Crystal & Functional & Remark & Result \\
\hline
Al$_{0.8125}$Ga$_{0.1875}$As$_{0.5}$Sb$_{0.5}$/GaAs$_{1-x}$Sb$_x$ (x = 0.9375), coherently strained to (001)-oriented InP & ML-HSE06 + SOC & this method failed a lab check & CBO (GaAs$_{0.0625}$Sb$_{0.9375}$ relative to Al$_{0.8125}$Ga$_{0.1875}$As$_{0.5}$Sb$_{0.5}$) -0.07 eV \\
Al$_{0.125}$Ga$_{0.875}$As$_{0.5625}$Sb$_{0.4375}$/Ga$_x$Al$_{1-x}$As (x = 0.625), coherently strained to (001)-oriented InP & ML-HSE06 + SOC & this method failed a lab check & CBO (Ga$_{0.625}$Al$_{0.375}$As relative to Al$_{0.125}$Ga$_{0.875}$As$_{0.5625}$Sb$_{0.4375}$) 0.03 eV \\
aluminum nitride/In$_{0.125}$Al$_{0.75}$Ga$_{0.125}$N, coherently strained to (10$\bar{1}$0)-oriented GaN & ML-HSE06 + SOC & this method failed a lab check & CBO (In$_{0.125}$Al$_{0.75}$Ga$_{0.125}$N relative to AlN) -0.83 eV \\
In$_x$Ga$_{1-x}$As (x = 0.5625)/In$_{0.875}$Al$_{0.125}$As$_{0.3125}$P$_{0.6875}$, coherently strained to (110)-oriented InAs & ML-HSE06 + SOC & this method failed a lab check & CBO (In$_{0.875}$Al$_{0.125}$As$_{0.3125}$P$_{0.6875}$ relative to In$_{0.5625}$Ga$_{0.4375}$As) 0.39 eV \\
AlP$_{1-x}$Sb$_x$ (x = 0.375)/aluminum arsenide, coherently strained to (001)-oriented Ge & ML-HSE06 + SOC & this method failed a lab check & CBO (AlAs relative to AlP$_{0.625}$Sb$_{0.375}$) 0.08 eV \\
In$_{0.375}$Ga$_{0.625}$As$_{0.4375}$Sb$_{0.5625}$/indium arsenide, coherently strained to (001)-oriented GaSb & ML-HSE06 + SOC & this method failed a lab check & CBO (InAs relative to In$_{0.375}$Ga$_{0.625}$As$_{0.4375}$Sb$_{0.5625}$) -0.40 eV \\
In$_{0.1875}$Al$_{0.3125}$Ga$_{0.5}$As$_{0.375}$P$_{0.625}$/AlAs$_{1-x}$Sb$_x$ (x = 0.5625), coherently strained to (110)-oriented InP & ML-HSE06 + SOC & this method failed a lab check & CBO (AlAs$_{0.4375}$Sb$_{0.5625}$ relative to In$_{0.1875}$Al$_{0.3125}$Ga$_{0.5}$As$_{0.375}$P$_{0.625}$) 0.33 eV \\
GaAs$_{1-x}$Sb$_x$ (x = 0.6875)/Al$_{0.6875}$Ga$_{0.3125}$As$_{0.25}$Sb$_{0.75}$, coherently strained to (001)-oriented In$_{0.25}$Al$_{0.75}$Sb & ML-HSE06 + SOC & this method failed a lab check & CBO (Al$_{0.6875}$Ga$_{0.3125}$As$_{0.25}$Sb$_{0.75}$ relative to GaAs$_{0.3125}$Sb$_{0.6875}$) 0.71 eV \\
Al$_x$Ga$_{1-x}$N (x = 0.125)/In$_{0.125}$Al$_{0.75}$Ga$_{0.125}$N, coherently strained to (0001)-oriented AlN & ML-HSE06 + SOC & this method failed a lab check & CBO (In$_{0.125}$Al$_{0.75}$Ga$_{0.125}$N relative to Al$_{0.125}$Ga$_{0.875}$N) 0.27 eV \\
Al0.5Ga0.5As0.8125Sb0.1875/In0.125Al0.875As0.125P0.875 on InP(001) & ML-HSE06 + SOC & this method failed a lab check & CBO (In$_{0.125}$Al$_{0.875}$As$_{0.125}$P$_{0.875}$ relative to Al$_{0.5}$Ga$_{0.5}$As$_{0.8125}$Sb$_{0.1875}$) -0.37 eV \\
In0.3125Ga0.6875As0.75Sb0.25/In0.4375Al0.125Ga0.4375As on InP(001) & ML-HSE06 + SOC & this method failed a lab check & CBO (In$_{0.4375}$Al$_{0.125}$Ga$_{0.4375}$As relative to In$_{0.3125}$Ga$_{0.6875}$As$_{0.75}$Sb$_{0.25}$) 0.02 eV \\
In$_{0.5625}$Ga$_{0.4375}$As$_{0.9375}$P$_{0.0625}$/Al$_x$Ga$_{1-x}$As (x = 0.25), coherently strained to (001)-oriented In$_{0.375}$Al$_{0.625}$As & ML-HSE06 + SOC & this method failed a lab check & CBO (Al$_{0.25}$Ga$_{0.75}$As relative to In$_{0.5625}$Ga$_{0.4375}$As$_{0.9375}$P$_{0.0625}$) 0.46 eV \\